We used a machine-learned model to estimate what the named method would give for every value below; these are not calculations or measurements. Some random noise has been added.

In this work, the segregation energy (final minus initial energy as the dopant leaves the semiconductor interior for the best interface site) for one Cr atom in an interstitial position at the buried interface of NbRh$_{3}$ (relaxed from COD 1539040)-covered SiGe(001) (remark: an idealized interface) at the ML-estimated DFT (r2SCAN) level is -1.86 eV.
With ML-estimated DFT (r2SCAN), the interfacial segregation energy for an interface between SrSi and Ge(001) containing substitutional B on the Ge site (remark: an idealized interface) is about -0.17 eV.
Here the segregation energy per atom (most stable interface position minus a position inside the semiconductor) for a single Hf interstitial at the Si(111) face beneath a layer of Zr$_{5}$Ge$_{3}$ (remark: an idealized interface) is given by ML-estimated DFT (r2SCAN) as -3.1 eV.
The energy of segregation (dopant at the optimal interface site minus dopant in the semiconductor) obtained with ML-estimated DFT (r2SCAN) for Ga on a host lattice site located at the Si(001)/BaSi$_{6}$ boundary (remark: an idealized interface) is -0.8 eV.
Evaluating the segregation energy (final minus initial energy as the dopant leaves the semiconductor interior for the best interface site) for Al on a host lattice site at the PdSi/Ge(111) interface (remark: an idealized interface) with ML-estimated DFT (r2SCAN) gives -1.3 eV.
The ML-estimated DFT (r2SCAN) result for the solute segregation energy (energy with the dopant at its preferred interface site less that with it in the semiconductor) of substitutional Te at the ScZn$_{12}$/Si(111) interface (remark: an idealized interface) is about -1.1 eV.
Checked the ML-estimated DFT (r2SCAN) segregation energy (negative when the best interface site is more stable than a site inside the semiconductor) for one Sn atom in place of a host Ge atom at the interface that Ge(001) forms with VIr$_{3}$ (remark: an idealized interface) and got -0.25 eV.
This section concerns interstitial Hf at the interface of Ge(111) with an overlayer of Zr$_{3}$Si$_{2}$ (remark: an idealized interface), whose segregation energy per dopant atom in ML-estimated DFT (r2SCAN) is -3.1 eV.
Applied to S on the Ge sublattice at the interface of Ge(111) with an overlayer of Gd$_{5}$Si$_{3}$ (remark: an idealized interface), ML-estimated DFT (r2SCAN) gives the segregation energy (negative when the best interface site is more stable than a site inside the semiconductor) as -5.58 eV.
ML-estimated DFT (r2SCAN) | the Na_i defect where ScGa$_{2}$ (relaxed from COD 1523235) meets Si(001) (remark: an idealized interface) | interfacial segregation energy | -0.7 eV
